Formula  Symmetry  Case  Theory  Remark  Result
GaSiSbSe  R3m  -  ML-r2SCAN+rVV10  -  mean electron effective mass 0.276 m_e
C7H14ClN10TlO6  P-1  H vacancy  ML-r2SCAN+rVV10 with HSE06 band edges  further charges may be stable  transition level above valence band (0/-1) 2.13 eV
Ti2FeSnRh4  Pmma  (011) surface  ML-DFT-r2SCAN  -  work function 4.17 eV
Cu8In  P-31m  -  ML-DFT-r2SCAN  -  phonon-limited resistivity at 300 K 3.99 μΩ cm
MgBeZn4Se4S2  P4/nmm  -  ML-r2SCAN+rVV10  -  mean electron effective mass 0.217 m_e
KVN2(100) surface  Fd-3m  -  ML-r2SCAN+rVV10  -  ionization energy 3.22 eV
Mg3Cu5  P4/mmm  -  ML-DFT-r2SCAN  -  bulk modulus 89 GPa
La3GdO4Cl4  Pmm2  -  ML-DFT-PBEsol  -  formation energy -3.25 eV/atom
AlTi4N3(0001) (P6_3/mmc)/SrMg2As2(0001) (P-3m1) interface  -  -  ML-r2SCAN+rVV10 with HSE06 band edges  this method failed a lab check  electron barrier 0.14 eV
Na4SnSe4  P-42_1c  -  ML-r2SCAN+rVV10  without LO-TO splitting  highest zone-center phonon frequency 248 cm-1
La3Ta2N5Se2(101) surface  I4/mmm  -  ML-DFT-r2SCAN  -  ionization energy 4.27 eV
Ba5PbO6  C2/m  O vacancy, in the growth that favours it most  ML-r2SCAN with HSE06 band edges  further charges may be stable  formation energy with Fermi level in mid gap 0.77 eV
Fe4Rh2Pd5  C2/m  -  ML-DFT-r2SCAN  -  bulk modulus 183 GPa
FeAl(AsO4)2  C2/m  -  ML-r2SCAN+U  -  estimated band gap 2.50 eV
β-Al0.25In0.25Ga1.5O3/β-Al1.5In0.5O3 on β-Al1.25Ga0.75O3(010)  -  -  an ML model of a dielectric-dependent hybrid + spin-orbit coupling  this method failed a lab check  hole barrier from the first layer into the second 0.27 eV
BiPTe3(10-17) surface  R-3  -  ML-r2SCAN+rVV10  -  surface energy 0.25 J/m2
Nd2MgBiMo3IO18  P-1  (001) surface, from the bulk band edges  ML-r2SCAN+U  4f levels left out  ionization energy 7.81 eV
Li4ZnAs2  R-3m  Zn on As's site  ML-r2SCAN+rVV10 with HSE06 band edges  further charges may be stable  transition level above valence band (+1/0) 0.65 eV
SmBr2F  R3m  -  ML-GW (G₀W₀@HSE06)  4f levels left out  estimated band gap 6.54 eV
SrSc2Te4  Pnma  -  ML-r2SCAN+rVV10  -  mean lattice thermal conductivity with one isotope of each element at 300 K by the Boltzmann equation in r2SCAN 1.86 W/(m K)
CeTe2O6  P2_1/c  -  ML-DFT-r2SCAN  -  estimated band gap 1.65 eV
Al(100) (Fm-3m) deposited on BaSnO3(110) (Pm-3m)  -  -  ML-r2SCAN+rVV10  this method failed a lab check  work of separation 2.19 J/m²
SnSe2 monolayer on a RuAl(110) electrode  -  -  ML-r2SCAN+rVV10 with HSE06 band edges  this method failed a lab check  electron barrier 0.35 eV
amorphous Ge26Te37Se37  -  -  ML-r2SCAN+rVV10  a learned potential made the glass  density 4.81 g/cm³